## a-Co40Fe36B19Te5
ML-DFT (r2SCAN) results
remark: a learned potential made the glass; the modulus is about 15% above a fully relaxed glass's
Young's modulus E: 152 GPa